According to ML-r2SCAN, tetragonal La2Pd3MgZn4 in P-4m2 has an imaginary dielectric function ε2 (interband only) at 3 eV of 9.2.
At the ML-r2SCAN level, monoclinic Zr5Sc2Ti5In6 in Cc shows an imaginary dielectric function ε2 (interband only) at 3 eV of 13.0.
According to ML-r2SCAN, Sr3Zn4In2 in C2/m has an imaginary dielectric function ε2 (interband only) at 3 eV of 7.10.
According to ML-r2SCAN, Y2Mn2Cr2CN in Pm has an imaginary dielectric function ε2 (interband only) at 3 eV of 11.7.